ML-r2SCAN shifted to the HSE06 gap predicts that KPu(SO4)2 (space group C2/m, No. 12) has a refractive index for 589 nm light polarised parallel to the c-axis of 1.60.

ML-r2SCAN shifted to the HSE06 gap gives LaBi3F12 (space group R-3c) a refractive index for 589 nm light polarised parallel to the c-axis of 1.79.

ML-r2SCAN+rVV10 shifted to the HSE06 gap predicts that Rb2PtBr2Cl2 (space group Pmm2) has a refractive index for 589 nm light polarised parallel to the c-axis of 1.80.

ML-r2SCAN+rVV10 shifted to the HSE06 gap predicts that GeOF4 (space group P63/m, No. 176) has a refractive index for 589 nm light polarised parallel to the c-axis of 1.42.

ML-r2SCAN+rVV10 shifted to the HSE06 gap predicts that Rb2AgP (space group Cmcm) has a refractive index for 589 nm light polarised parallel to the c-axis of 3.22.

ML-r2SCAN+rVV10 shifted to the HSE06 gap predicts that the Cs-Li-Ga-Bi compound Cs2LiGaBi2 (space group Ibam, No. 72) has a refractive index for 589 nm light polarised parallel to the c-axis of 3.82.

ML-r2SCAN shifted to the HSE06 gap predicts that the beryllium zinc tungsten nitride Be2ZnWN4 (space group Pmn21, No. 31) has a refractive index for 589 nm light polarised parallel to the c-axis of 2.51.

ML-r2SCAN+rVV10 shifted to the HSE06 gap predicts that the barium silver yttrium telluride BaAgYTe3 (space group Cmcm, No. 63) has a refractive index for 589 nm light polarised parallel to the c-axis of 3.26.

ML-r2SCAN+rVV10 shifted to the HSE06 gap predicts that LaSn3Bi3Te6O24 (space group P4/mmm, No. 123) has a refractive index for 589 nm light polarised parallel to the c-axis of 2.22.

ML-r2SCAN+U+rVV10 shifted to the HSE06 gap gives RbTl2CeCl6 (space group P21/c) a refractive index for 589 nm light polarised parallel to the c-axis of 1.72.

ML-r2SCAN shifted to the HSE06 gap+SOC predicts that ordered KTa0.75Nb0.25O3 (space group R-3m, No. 166) has a refractive index for 589 nm light polarised parallel to the c-axis of 2.21.

ML-r2SCAN shifted to the HSE06 gap gives Sr2V2O7 (space group Cmcm) a refractive index for 589 nm light polarised parallel to the c-axis of 2.11.

ML-r2SCAN+U shifted to the HSE06 gap gives YCrO4 (space group I4122) a refractive index for 589 nm light polarised parallel to the c-axis of 2.54.

ML-r2SCAN shifted to the HSE06 gap+SOC predicts that HfTe2As2O11 (space group R-3m) has a refractive index for 589 nm light polarised parallel to the c-axis of 1.99.

ML-r2SCAN+rVV10 shifted to the HSE06 gap gives CsSc4In2Bi8Cl15 (space group P-1, No. 2) a refractive index for 589 nm light polarised parallel to the c-axis of 2.98.

ML-r2SCAN shifted to the HSE06 gap predicts that LuFeTeO6 (space group P312, No. 149) has a refractive index for 589 nm light polarised parallel to the c-axis of 1.96.